{"compound": "B₅C₆(11-24)", "space_group": "#193", "method": "ML-r2SCAN meta-GGA", "work function [eV]": 4.74}